Surrogate-model predictions

wurtzite ZnO [P63mc], single O atom replacing Zn immediately neighbouring Li at an interstitial site; ML-predicted HSE06; binding energy evaluated at mid-gap: 1 eV
cubic Y2O3 [Ia-3], Ag on Y's site next to interstitial H; ML-HSE06; energy released by the reaction Ag_Y(-1) + H_i(+1) → Ag_Y–H_i(0): 0.86 eV
4H-SiC, first-neighbour pair formed by Zn substituting for Si and the N_i defect; ML-HSE06; fixed-charge binding energy for Zn_Si(-1) + N_i(0) → Zn_Si–N_i(-1): 1.73 eV
β-Ga2O3 [C2/m], As_O-F_O complex; ML-estimated HSE06; Fermi-level-dependent binding energy at mid-gap: -0.04 eV
zinc-blende GaAs [F-43m], sulfur replacing an arsenic atom next to an antimony atom occupying a gallium site; ML-estimated HSE06; binding energy (positive if they attract) (S_As(+1) + Sb_Ga(+2) + 2 e⁻ → S_As–Sb_Ga(+1)): 0.37 eV
θ-Al2O3, W on the Al sublattice and the N_O substitutional defect on neighbouring sites; ML-predicted HSE06; binding energy (positive if they attract) (N_O(-1) + W_Al(+2) → N_O–W_Al(+1)): 2.51 eV
hafnon, HfSiO4, Ag_Hf-Cl_O pair; estimated HSE06; binding energy of the +2 complex: 1.13 eV
cuprite Cu2O, complex of Al on the Cu site and a Ni atom occupying a Cu site; surrogate HSE06; binding energy (positive if they attract) (Fermi level at the conduction band's bottom): 0.01 eV
ceria (CeO2), Na on Ce's site next to interstitial C; ML-HSE06; association energy for Na_Ce(-3) + C_i(+2) → Na_Ce–C_i(-1): 2.2 eV
2H-WSe2 [P63/mmc], lithium replacing a tungsten atom paired with an oxygen atom occupying a selenium site; surrogate HSE06; stabilization energy of the pair in Li_W(-2) + O_Se(0) → Li_W–O_Se(-2): 0.77 eV
rhombohedral LaAlO3, C interstitial beside B at an Al site; ML-predicted HSE06; complex binding energy for total charge -2: 1.16 eV
bixbyite In2O3 [Ia-3], Mg on In's site next to interstitial Co; estimated HSE06; binding energy at E_F = the host's own trapped hole's level: 0.79 eV
tetragonal SrTiO3, Te_O-V_O pair; ML-HSE06; association energy for Te_O(+4) + v_O(+2) → Te_O–v_O(+6): 0.31 eV
monoclinic ZrO2 [P21/c], substitutional Fe on the Zr site adjacent to interstitial Zr; ML-HSE06; charge-neutral pair binding energy: 6.3 eV
Al1 N1, Re dopant on an Al site paired with an interstitial vanadium atom; ML-HSE06; binding energy E_b ((Re_{Al}-vanadium_{i})^{••••} from Re_{Al}^{••} + vanadium_{i}^{••}, energy cost of separating the pair): -1.59 eV
diamond, Cu_i defect immediately neighbouring the Cr-on-C substitution; surrogate HSE06; pair binding energy for a Fermi level at the conduction band's bottom: 1.86 eV
bulk 2H-MoS2, 1NN complex of La substituting for Mo with the Na_Mo substitutional defect; surrogate HSE06; binding energy at E_F = mid-gap: 0.83 eV
quartz-type GeO2, Te on the O site beside an In atom occupying a Ge site; ML-estimated HSE06; binding energy (positive if they attract) (In_Ge(-1) + Te_O(+2) → In_Ge–Te_O(+1)): 2.66 eV
h-BN, interstitial C next to interstitial Fe; ML-predicted HSE06; binding energy (Fermi level at mid-gap): 2.44 eV
zinc-blende SiGe, Al_Si-Fe_i complex, an ordered alloy; surrogate HSE06; binding energy (positive if they attract) (Al_Si(-1) + Fe_i(+1) → Al_Si–Fe_i(0)): 0.46 eV
bixbyite Sc2O3, complex of P at a site normally held by Sc and Hf occupying one Sc site at nearest-neighbour separation; ML-predicted HSE06; binding energy at E_F = mid-gap: -0.07 eV
monoclinic HfO2 [P21/c], F occupying one O site and C substituting for Hf on neighbouring sites; ML-HSE06; binding energy (positive if they attract) (Fermi level at mid-gap): 0.77 eV
InGaZnO4 [P2/m], Y_Zn substitutional defect in the first coordination shell of the B-on-Zn substitution, an ordered alloy; estimated HSE06; binding energy of the pair in charge state +2: -0.03 eV
Hf0.5Zr0.5O2 in hafnia's polar orthorhombic form, with Hf and Zr in alternate (001) planes, Sr at a site normally held by Zr with substitutional Li on the Zr site as its nearest neighbour; estimated HSE06; pair binding energy at total charge -3: 0.73 eV